Machine-learning estimates

Task: estimate the ML-DFT (r2SCAN) result for PAsF6 in Pmn21.
Answer: shear modulus μ 4.08 GPa